- monoclinic C₁₂H₁₂CoCl₄O₄ (C2/c): ML-r²SCAN+rVV10 single-crystal elastic constant C66 8.1 GPa
- orthorhombic NiPdAuIn (Pmmm): ML-r2SCAN single-crystal elastic constant C66 79.4 GPa
- NpP2Se7 (Fddd): ML-r²SCAN+rVV10 single-crystal elastic constant C66 8.7 GPa
- orthorhombic PbSc₂O₄ (Pnma): ML-r2SCAN single-crystal elastic constant C66 74.1 GPa
- tetragonal Cd₂SnSiP₄ (I-4): ML-r2SCAN single-crystal elastic constant C66 48.1 GPa
- triclinic ZnZrV₂O₆ (P1): ML-r²SCAN+U single-crystal elastic constant C66 81.3 GPa
- AgZnVO4 (I-4): ML-r2SCAN single-crystal elastic constant C66 18.1 GPa
- orthorhombic Sc₃Ag₄Ge₄ (Immm): ML-r2SCAN single-crystal elastic constant C66 59.3 GPa
- tetragonal LaMgPd₂Pt (I-4m2): ML-r2SCAN single-crystal elastic constant C66 39.7 GPa
- triclinic Dy₃SbS₃ (P1): ML-r2SCAN single-crystal elastic constant C66 36.5 GPa
- triclinic HoTm₃Co₄B₄ (P1): ML-r2SCAN single-crystal elastic constant C66 81.5 GPa
- monoclinic ZnFePbF₆ (C2): ML-r²SCAN+U and HSE06 single-crystal elastic constant C66 18.7 GPa
- monoclinic Ba₂SrLaSe₄ (P2/m): ML-r²SCAN+rVV10 single-crystal elastic constant C66 30.9 GPa
- tetragonal CrPd₂Ta₅ (I4/mmm): ML-r2SCAN single-crystal elastic constant C66 75.8 GPa
- tetragonal C₁₂H₁₆AgBF₄N₄O₂ (P-4): ML-r²SCAN+rVV10 and r²SCAN single-crystal elastic constant C66 6.5 GPa
- monoclinic DyTa₃Al₁₅Pt₁₈ (C2/m): ML-r2SCAN single-crystal elastic constant C66 85.7 GPa
- LuCuO3 (Cc): ML-r²SCAN+U single-crystal elastic constant C66 63.4 GPa
- monoclinic Li₂CuLu₂O₅ (C2/c): ML-r2SCAN single-crystal elastic constant C66 66.1 GPa
- monoclinic SrP₂ (P2₁/c): ML-r2SCAN single-crystal elastic constant C66 29.2 GPa
- Sc2TiAg3 (Cmmm): ML-r2SCAN single-crystal elastic constant C66 32.9 GPa
- tetragonal ScPd₉Ga₂ (P4/mmm): ML-r2SCAN single-crystal elastic constant C66 75.7 GPa
- monoclinic Sc₄Pt₂In₅ (P2/m): ML-r2SCAN single-crystal elastic constant C66 48.2 GPa
- tetragonal Cs₇Y₂Zn₈Ag₂₀ (I4/mmm): ML-r2SCAN single-crystal elastic constant C66 10.9 GPa
- HfTi5C5 (C2/m): ML-r2SCAN single-crystal elastic constant C66 158.8 GPa